Surrogate-model predictions

Calculations on a nearest-neighbor pair of a Ru atom occupying a Ge site and B in place of one Ge atom in SiGe, ordered as zinc blende (the real alloy is random) with surrogate HSE06 (remark: shallow levels aren't counted) yield a 0/-1 thermodynamic level (from VBM) of 0.94 eV. With ML-predicted HSE06, we obtain for the B_N-Cd_B pair in bulk hexagonal BN a stabilization energy of the pair in B_N(0) + Cd_B(0) → B_N–Cd_B(0) of 2.74 eV. Calculations on interstitial gold diffusion in CaF2 (Fm-3m) (fluorite-type, charge +1) with estimated r2SCAN yield a kinetic barrier to long-range diffusion of 1.22 eV. Calculations on the Mo_Hf-Cu_i pair in monoclinic HfO2 with surrogate HSE06 yield a binding energy (positive if they attract) (Mo_Hf(+1) + Cu_i(+1) → Mo_Hf–Cu_i(+2)) of 0.09 eV. Calculations on Br_int(+1) in rutile SnO2 with estimated r2SCAN yield a migration enthalpy of 0.51 eV. Calculations on the nearest-neighbour configuration of the O monovacancy and an extra Ge atom between lattice sites in rutile GeO2 (P42/mnm) with surrogate HSE06 (remark: shallow levels aren't counted) yield a +4/+2 transition level relative to the CBM (downward) of 1.74 eV. With estimated HSE06, we obtain for C occupying one La site and C on the La sublattice on neighbouring sites in hexagonal La2O3 (P-3m1) a charge-conserving binding energy for C_La(+1) + C_La(+1) → C_La–C_La(+2) of 1.2 eV. With ML-predicted HSE06, we obtain for Be occupying one Ge site with Zn substituting for Ge as its nearest neighbour in diamond-cubic Ge (Fd-3m) (remark: shallow levels aren't counted) a -3/-4 charge-state transition energy above the VBM of 0.63 eV. Calculations on diffusing Fe interstitials in charge state +2 in YF3 (Pnma) (orthorhombic) with surrogate HSE06 yield an energy barrier for diffusion (excluding formation) of 1.42 eV. With ML-estimated HSE06, we obtain for mobile interstitial Cd [0] in SiC (P63mc) (4H) a rate-limiting migration barrier of 1.75 eV. Calculations on the 1NN complex of one Be atom in place of a host Si atom with a single Be atom replacing Si in alpha-quartz SiO2 (P3221) with ML-estimated HSE06 yield a binding energy (positive if they attract) (Fermi level at the valence band's top) of 1.92 eV. With ML-HSE06, we obtain for Hf atom at an interstitial site with charge +4 in Sc2O3 (bixbyite) a kinetic barrier to long-range diffusion of 2.27 eV.